Surrogate-model predictions

| formula | space group | case | theory | result |
|---|---|---|---|---|
| TiC | Fm-3m | Sb migration by the vacancy mechanism, rock-salt, on C's site, paired with a vacancy of C | surrogate r2SCAN | activation energy for migration 4.99 eV |
| HfO2 | P21/c | N_int^-1, monoclinic | ML-r2SCAN | hopping barrier for long-range diffusion 1.97 eV |
| InGaAs2 | P-4m2 | Ti migration by the interstitial mechanism, ordered zinc-blende, charge +3 | estimated r2SCAN | migration barrier 1.23 eV |
| rock-salt MgO | - | interstitially diffusing Ti with charge +3 | ML-predicted r2SCAN | migration barrier 1.62 eV |
| GeO2 | P3121 | Fe(i) in the 0 charge state, α-quartz | ML-HSE06 | long-range migration barrier 0.51 eV |
| ZrO2 | P21/c | Ni on interstitial sites, q = +1, monoclinic | surrogate HSE06 | energy barrier for diffusion (excluding formation) 2.46 eV |
| Ga2O3 | C2/m | interstitial palladium diffusion, β-phase, charge 0 | ML-r2SCAN | migration barrier 0.34 eV |
| ZnSe | - | F_Se with a neighbouring V_Se with charge +1, zinc-blende | surrogate HSE06 | diffusion barrier 2.28 eV |
| 4H-SiC | - | +1 state of the Co_Si–V_Si complex | estimated r2SCAN | rate-limiting migration barrier 5.07 eV |
| YF3 | - | Pd_int, q = +1, orthorhombic | ML-predicted r2SCAN | energy barrier for diffusion (excluding formation) 1.32 eV |
| TiO2 | - | Te_O bound to a nearest-neighbour O vacancy with charge +2, rutile | ML-estimated r2SCAN | activation energy for migration 2.15 eV |
| zircon, ZrSiO4 | - | interstitial Hf carrying total charge +4 | estimated r2SCAN | hopping barrier for long-range diffusion 1.13 eV |